Estimated by a model fitted to DFT

[estimated r2SCAN+rVV10] P63/mmc Li3P(0001) covered by Pnma Co2Si(101) (remark: this method failed a lab check: work of separation): interfacial work of separation = 1.9 J m-2
[estimated r2SCAN+rVV10] F-43m ZnS(110) covered by R-3m KNdS2(10-11): interfacial work of separation = 0.3 J m-2
[estimated r2SCAN+rVV10] P63/mmc PtSb(10-10) covered by Fm-3m ScSe(100): interfacial work of separation = 1.1 J m-2
[estimated r2SCAN+rVV10] I4/mcm Ba3SiO5(112) covered by Pm-3m VTc(110) (remark: this method failed a lab check: work of separation): interfacial work of separation = 0.5 J m-2